Estimated by a model fitted to DFT

{"compound": "HZO", "space_group": "Pc, monoclinic", "system": "complex formed by an interstitial Mn atom and a Hf vacancy (Mnᵢ–V_Hf), alloy with ordered site occupancy", "method": "estimated HSE06", "Eb ((V_Hf-Mnᵢ)⁻⁵ from V_Hf⁻⁴ + Mnᵢ⁻¹, energy cost of separating the pair) [eV]": 0.44}
{"compound": "ZnTe", "space_group": "F-43m", "system": "P on Te's site next to Sb on Zn's site", "method": "ML-predicted HSE06", "remark": "shallow levels aren't counted", "transition level ε(-1/-2) measured from the VBM [eV]": 1.79}